# Estimates from a network trained on simulations for materials that may not exist

compound; theory; remark; predicted Eg (Tauc) [eV]
amorphous Pd40Ta32Nb28 oxide; ML-r2SCAN with HSE06's shift; "a learned potential made the glass; this method failed a lab check"; 3.75
glassy BaO-ZrO₂ (molar ratio 60:40); ML-r2SCAN with HSE06's shift; "a learned potential made the glass; this method failed a lab check"; 4.84
glassy Ta₂O₅-HfO₂ (molar ratio 36.1:63.9); ML-r2SCAN with HSE06's shift; "a learned potential made the glass; this method failed a lab check"; 4.81
glassy Si₀.₆Al₀.₄O₁.₂N₀.₄; ML-r2SCAN with HSE06's shift; "a learned potential made the glass; this method failed a lab check"; 5.62
glassy BaO-Al₂O₃-Bi₂O₃ (molar ratio 87.6:8.4:3.9); ML-r2SCAN with HSE06's shift; "a learned potential made the glass; this method failed a lab check"; 3.40
glassy Si₀.₅₆Ba₀.₂₇Zr₀.₁₇O₁.₂₂N₀.₃₄; ML-r2SCAN with HSE06's shift; "a learned potential made the glass; this method failed a lab check"; 4.29
glassy SiO₂-SrO-Al₂O₃ (molar ratio 90.7:6.2:3.1); ML-r2SCAN with HSE06's shift; "a learned potential made the glass; this method failed a lab check"; 7.19
glassy TiO₂-Al₂O₃ (molar ratio 79.5:20.5); ML-r2SCAN with HSE06's shift; "a learned potential made the glass; this method failed a lab check"; 4.11
glassy SiO₂-CaO-Na₂O (molar ratio 64.4:24.4:11.1); ML-r2SCAN with HSE06's shift; "a learned potential made the glass; this method failed a lab check"; 6.14
amorphous Te67Rh33 oxide; ML-r2SCAN with HSE06's shift; "a learned potential made the glass; this method failed a lab check"; 3.33
amorphous Si81Al19 oxynitride with 65% N; ML-r2SCAN with HSE06's shift; "a learned potential made the glass; this method failed a lab check"; 4.97
amorphous Ti52Si24Nb24 oxide; ML-r2SCAN with HSE06's shift; "a learned potential made the glass; this method failed a lab check"; 4.23
glassy La₂O₃-Y₂O₃-Al₂O₃ (15 mol% Y₂O₃ and 10 mol% Al₂O₃, balance La₂O₃); ML-r2SCAN with HSE06's shift; "a learned potential made the glass; this method failed a lab check"; 5.06
glassy Ge₃₀Te₂₇Sn₂₄Se₁₉; ML-r2SCAN with HSE06's shift; "a learned potential made the glass; this method failed a lab check"; 0.47
glassy GeO₂-In₂O₃ (molar ratio 86.4:13.6); ML-r2SCAN with HSE06's shift; "a learned potential made the glass; this method failed a lab check"; 3.59
glassy Se₆₈S₁₉N₁₃; ML-r2SCAN with HSE06's shift; "a learned potential made the glass; this method failed a lab check"; 1.59
glassy Si₀.₉La₀.₁O₀.₉N₀.₇; ML-r2SCAN with HSE06's shift; "a learned potential made the glass; this method failed a lab check"; 5.06
glassy Se₄₇P₂₀Sb₁₈Te₁₅; ML-r2SCAN with HSE06's shift; "a learned potential made the glass; this method failed a lab check"; 1.18
glassy TeO₂-TiO₂-SiO₂ (25 mol% TiO₂ and 20 mol% SiO₂, balance TeO₂); ML-r2SCAN with HSE06's shift; "a learned potential made the glass; this method failed a lab check"; 3.70
glassy SiO₂-ZrO₂-Al₂O₃ (molar ratio 63.5:32.3:4.2); ML-r2SCAN with HSE06's shift; "a learned potential made the glass; this method failed a lab check"; 5.81
glassy Te₇₁Ga₁₉S₁₀; ML-r2SCAN with HSE06's shift; "a learned potential made the glass; this method failed a lab check"; 0.64
glassy HfO₂-Al₂O₃ (molar ratio 83:17); ML-r2SCAN with HSE06's shift; "a learned potential made the glass; this method failed a lab check"; 5.60
glassy Si₀.₇₆Li₀.₁₅Zr₀.₀₉O₀.₉₈N₀.₅₃; ML-r2SCAN with HSE06's shift; "a learned potential made the glass; this method failed a lab check"; 4.21
amorphous Zr63Hf20Si17 oxide; ML-r2SCAN with HSE06's shift; "a learned potential made the glass; this method failed a lab check"; 5.27